Machine-learning estimates, not calculations

1. bulk 2H-MoS2, complex of a Ti_Mo substitution and substitutional yttrium on the molybdenum sublattice: surrogate HSE06 binding energy (positive if they attract) (Ti_Mo(0) + Y_Mo(-1) → Ti_Mo–Y_Mo(-1)) 0.39 eV
2. fcc Ir, Na_Ir–V_Ir complex: estimated r2SCAN migration barrier 2.55 eV
3. anatase TiO2 (I41/amd), Te on O's site next to a vacancy of Ti: surrogate HSE06 (remark: shallow levels aren't counted) +4/+2 thermodynamic level (from VBM) 1.94 eV
4. wurtzite AlN (P63mc), nearest-neighbour pair of Sn on the Al sublattice and one C atom in an interstitial position: surrogate HSE06 (remark: shallow levels aren't counted) ε(0/-1) above the valence band maximum 3.22 eV